Machine-learning estimates, not calculations

Within surrogate HSE06, the Al-Se pair (Al_Zr–Se_O) in monoclinic ZrO2 is found to have an E_bind for neutral pair from neutral constituents (positive if bound) of 2.14 eV.
The B-Cl pair (B_Si–Cl_i) in Si-I was studied in ML-predicted HSE06, where its E_bind for Fermi energy at the conduction band edge (positive if bound) equals 0.7 eV.
Li on La's site next to Ni on Al's site in rhombohedral LaAlO3 (R-3c) was studied in ML-estimated HSE06 (remark: shallow levels aren't counted), where its trap level E_t − E_v (2-/3-) equals 1.99 eV.
O interstitial migration in zinc blende GaSb (q = -2) was studied in ML-r2SCAN, where its migration barrier equals 1.62 eV.